## HfZrTi6Re8 [P-31m]
ML-r²SCAN results
volume-normalized absorption cross section of a small nanosphere in water (700–1350 nm): 5.93 μm²/μm³